ML-r2SCAN with HSE06 band edges predicts that Pt3Te4 on c-BN(110) (remark: this method failed a lab check) has an n-SBH of 2.67 eV.

ML-r2SCAN with HSE06 band edges predicts that the AlAs(110)–LuSi interface (remark: this method failed a lab check) has an n-SBH of 0.70 eV.